Estimated by a model fitted to DFT

estimated r2SCAN+rVV10 gives a hexagonal Ta3AlC2(0001)/cubic PtSn2(111) stack an ideal work of separation (W_sep) of 2.7 J m-2.
estimated r2SCAN+rVV10 gives a fcc Ni(100)/hexagonal PbI2(0001) stack (remark: this method failed a lab check: work of separation) an ideal work of separation (W_sep) of 1 J m-2.
estimated r2SCAN+rVV10 predicts that a cubic BaMoO3(100)/orthorhombic BaMgF4(010) stack (remark: this method failed a lab check: work of separation) has an ideal work of separation (W_sep) of 1.1 J m-2.
estimated r2SCAN+rVV10 predicts that a hexagonal MnAs(10-10)/rutile IrO2(101) stack has an ideal work of separation (W_sep) of 2 J m-2.
estimated r2SCAN+rVV10 gives orthorhombic perovskite-structured YAlO3(001) with a Pb(111) overlayer (remark: this method failed a lab check: a work of adhesion's change between two substrates) a separation work of 0.5 J m-2.
estimated r2SCAN+rVV10 predicts that a rock-salt ThSe(100)/Mn5Si3-type Y5Si3(10-10) stack has an ideal work of separation (W_sep) of 1.6 J m-2.
estimated r2SCAN+rVV10 gives I41md NbP(001) on P-3m1 Ta2C(01-11) an ideal work of separation (W_sep) of 4.1 J m-2.
estimated r2SCAN+rVV10 gives a WC-type ZrTe(10-10)/tetragonal LaCuOS(101) stack (remark: this method failed a lab check: work of separation) an ideal work of separation (W_sep) of 0.5 J m-2.
estimated r2SCAN+rVV10 predicts that R-3m B6O(10-11) on P63/mmc SrAgP(10-10) has an ideal work of separation (W_sep) of 1.1 J m-2.
estimated r2SCAN+rVV10 gives a cubic Fe4N(110)/α-CdP2(100) stack (remark: this method failed a lab check: work of separation) an ideal work of separation (W_sep) of 1.8 J m-2.
estimated r2SCAN+rVV10 predicts that MgB-terminated aluminium diboride-structured MgB2(10−14) with a Ca(001) overlayer (remark: this method has passed no lab check, and failed one on pairs that react) has a separation work of 1.9 J m-2.
estimated r2SCAN+rVV10 predicts that Fm-3m Al(111) on Fd-3m Bi2Ir2O7(100) has an ideal work of separation (W_sep) of 3.1 J m-2.
estimated r2SCAN+rVV10 predicts that a monoclinic MgV2O6(10-1)/rhombohedral CuInO2(01-12) stack has an ideal work of separation (W_sep) of 0.8 J m-2.
estimated r2SCAN+rVV10 predicts that a tetragonal Ta2Ni(110)/hexagonal HfB2(10-11) stack has an ideal work of separation (W_sep) of 5.1 J m-2.
estimated r2SCAN+rVV10 predicts that C2/m CoGe(001) on Fm-3m CsF(100) (remark: this method failed a lab check: work of separation) has an ideal work of separation (W_sep) of 0.8 J m-2.
estimated r2SCAN+rVV10 predicts that an orthorhombic InS(010)/cubic ZnS(110) stack has an ideal work of separation (W_sep) of 0.9 J m-2.
estimated r2SCAN+rVV10 gives calcium hexaboride-structured YB6(111) with a RuAl(110) overlayer (remark: this method has passed no lab check, and failed one on pairs that react) a separation work of 2.9 J m-2.
estimated r2SCAN+rVV10 predicts that a rock-salt TbTe(100)/cubic Mg2Ge(110) stack (remark: this method failed a lab check: work of separation) has an ideal work of separation (W_sep) of 0.9 J m-2.
estimated r2SCAN+rVV10 predicts that a fcc Cu(111)/orthorhombic Ag2GeS3(010) stack (remark: this method failed a lab check: work of separation) has an ideal work of separation (W_sep) of 1.5 J m-2.
estimated r2SCAN+rVV10 predicts that a cubic TaIr3(100)/orthorhombic KO(110) stack (remark: this method failed a lab check: work of separation) has an ideal work of separation (W_sep) of 1.4 J m-2.
estimated r2SCAN+rVV10 gives a cubic LaPt2(111)/fcc Rh(111) stack an ideal work of separation (W_sep) of 3.8 J m-2.
estimated r2SCAN+rVV10 predicts that Fd-3m LaPt2(111) on Fd-3m ZrW2(111) has an ideal work of separation (W_sep) of 4.7 J m-2.
estimated r2SCAN+rVV10 predicts that a tetragonal Sn(100)/fcc Ag(110) stack has an ideal work of separation (W_sep) of 1.6 J m-2.
estimated r2SCAN+rVV10 gives a cubic Pd3Sn(100)/cubic LaRh2(111) stack an ideal work of separation (W_sep) of 3.2 J m-2.
estimated r2SCAN+rVV10 predicts that β-YF3-structured YF3(001) with a Re(0001) overlayer (remark: this method failed a lab check: a work of adhesion's change between two substrates) has a separation work of 0.7 J m-2.
estimated r2SCAN+rVV10 predicts that a pyrite-type PdAs2(100)/rhombohedral Ga2O3(0001) stack (remark: this method failed a lab check: work of separation) has an ideal work of separation (W_sep) of 0.7 J m-2.
estimated r2SCAN+rVV10 predicts that a zinc-blende ZnTe(100)/cubic AlP(100) stack has an ideal work of separation (W_sep) of 1 J m-2.
estimated r2SCAN+rVV10 predicts that P63/mmc Hf2S(10-12) on Fm-3m Au(100) has an ideal work of separation (W_sep) of 3.7 J m-2.
estimated r2SCAN+rVV10 predicts that F-43m CdTe(110) on Pnma Sb2Se3(100) has an ideal work of separation (W_sep) of 0.2 J m-2.
estimated r2SCAN+rVV10 gives I4/mmm In(101) on Fm-3m RbCl(100) (remark: this method failed a lab check: work of separation) an ideal work of separation (W_sep) of 0.3 J m-2.
estimated r2SCAN+rVV10 gives Im-3m Ta(110) on C2/c ZnSiO3(100) (remark: this method failed a lab check: work of separation) an ideal work of separation (W_sep) of 2.1 J m-2.
estimated r2SCAN+rVV10 gives P63/mmc Sm(0001) on Pm-3m BaMoO3(111) an ideal work of separation (W_sep) of 3.1 J m-2.